Ag(111) [Fm-3m]/Li3Sb(111) [Fm-3m] interface, coincidence cell 2 / ML-r2SCAN+rVV10 with HSE06 band edges (remark: this method failed a lab check) / electron barrier 0.68 eV
MgAu(100) [Pm-3m]/ScN(100) [Fm-3m] interface / ML-r2SCAN+rVV10 with HSE06 band edges (remark: this method failed a lab check) / electron barrier 0.01 eV
Au(111) [Fm-3m]/ZnF2(100) [P42/mnm] interface / ML-r2SCAN+rVV10 with HSE06 band edges (remark: this method failed a lab check) / electron barrier 1.36 eV
ZrH2(101) [I4/mmm]/CuPN2(100) [I-42d] interface / ML-r2SCAN+rVV10 with HSE06 band edges (remark: this method failed a lab check) / electron barrier 2.13 eV
NbPd3(112) [I4/mmm]/BaMg2Sb2(10-11) [P-3m1] interface, coincidence cell 2 / ML-r2SCAN+rVV10 with HSE06 band edges (remark: this method failed a lab check) / electron barrier 0.32 eV
Sn(100) [I41/amd]/GeAsSe(001) [Pnna] interface, coincidence cell 2 / ML-r2SCAN+rVV10 with HSE06 band edges (remark: this method failed a lab check) / electron barrier 0.65 eV
Pm-3m FeCo(110) on Cmc21 BaMgF4(010) / ML-r2SCAN+rVV10 with HSE06 band edges (remark: this method failed a lab check) / electron barrier 2.85 eV
CoSi2(110) [Fm-3m]/Nb2Se9(010) [P-1] interface / ML-r2SCAN+rVV10 with HSE06 band edges (remark: this method failed a lab check) / electron barrier 0.90 eV
Pm-3n V3Sb(100) on Pm-3m KZnF3(100) / ML-r2SCAN+rVV10 with HSE06 band edges (remark: this method failed a lab check) / electron barrier 1.91 eV
SiTe2(0001) [P-3m1]/CuGaS2(110) [I-42d] interface / ML-r2SCAN+rVV10 with HSE06 band edges (remark: this method failed a lab check) / electron barrier 1.31 eV
Pm-3n Mo3Ga(100) on Fddd Ag2SO4(001) / ML-r2SCAN+rVV10 with HSE06 band edges (remark: this method failed a lab check) / electron barrier 1.05 eV
NbAs(103) [I41md]/CaGeN2(001) [I-42d] interface / ML-r2SCAN+rVV10 with HSE06 band edges (remark: this method failed a lab check) / electron barrier 2.21 eV